Learned estimates of DFT results for known or invented materials (not simulated directly).

Task: estimate the ML-r2SCAN result for RuSi4S4 (space group P1).
Answer: hole polaron coupling constant (Froehlich alpha) 0.5

Q: What does ML-r2SCAN+U shifted to the HSE06 gap give for Ni$_7$UO$_{16}$La$_4$ (space group Pnnm)?
A: The refractive index n$_c$ at 589 nm is 2.3.